Surrogate-model predictions

- film of cubic LaPb$_3$(110) on cubic Na(110): surrogate r2SCAN+rVV10 interfacial work of separation 0.96 J/m^2
- film of tetragonal CoGa$_3$(001) on cubic MgSe$_2$(100): surrogate r2SCAN+rVV10 (remark: this method failed a lab check: work of separation) interfacial work of separation 1.97 J/m^2
- Pm-3m HfRu(111) on I4/mmm Sm2O2Te(101): surrogate r2SCAN+rVV10 (remark: this method failed a lab check: work of separation) interfacial work of separation 2.03 J/m^2
- film of trigonal Sc$_2$C(01-11) on cubic SiC$_2$N$_4$(110): surrogate r2SCAN+rVV10 (remark: this method failed a lab check: work of separation) interfacial work of separation 1.18 J/m^2
- film of orthorhombic ZnSb(100) on tetragonal K$_2$MgH$_4$(001): surrogate r2SCAN+rVV10 interfacial work of separation 0.31 J/m^2
- film of rhombohedral Pd$_{20}$Te$_7$(11-20) on tetragonal TiAl(001): surrogate r2SCAN+rVV10 interfacial work of separation 4.26 J/m^2
- Pm-3m NbIr3(100) on P63/mmc PtSb(10-10): surrogate r2SCAN+rVV10 interfacial work of separation 3.14 J/m^2
- film of cubic Bi$_2$Ru$_2$O$_7$(100) on cubic MgSc$_2$S$_4$(100): surrogate r2SCAN+rVV10 (remark: this method failed a lab check: work of separation) interfacial work of separation 1.09 J/m^2